crystal & symmetry & method & result \\
\hline
Ba2RhAl7 & P-4m2 & ML-r²SCAN & mean interband ε″ (800–2500 nm) 32.8 \\
Nb4Zn4SnGe3Ru4 & Pc & ML-HSE06 & predicted minimum direct band gap with spin-orbit coupling 0.74 eV \\